Calculated results with some random noise added

Beryllium hopping between interstitial positions in BN (#194) (hexagonal, q=+2) was studied in approximate DFT-r2SCAN, where its migration barrier in the (0 0 1) plane equals 0.36 eV. Within approximate DFT-HSE06, a magnesium–zinc defect pair (Mg_Ga–Zn_Ga) in zinc-blende GaAs (remark: Mg_Ga–Zn_Ga(-1) may not be converged) is found to have a binding energy Eb (Mg_Ga^- + Zn_Ga^- + h⁺ ⇌ (Mg_Ga-Zn_Ga)^-, > 0 is attractive) of -0.26 eV. Tantalum-vacancy-assisted migration of tantalum-site molybdenum in TaC (tantalum carbide) (#225) (rock-salt) was studied in approximate DFT-r2SCAN (remark: The lowest form has the vacancy as far from the guest as the definition allows, so they may repel, and be kept together only by the definition), where its Em (3D) equals 4.77 eV. N on O's site next to Sc on Mg's site in MgO (Fm-3m) was studied in approximate DFT-HSE06, where its binding energy Eb (Fermi level in the middle of the gap, > 0 is attractive) equals 1.02 eV.